Estimates, from a fitted model

OK so InGa0.15Al0.85S2 (indium gallium aluminum sulfide) has an ML-estimated fundamental band gap of 1.70 eV.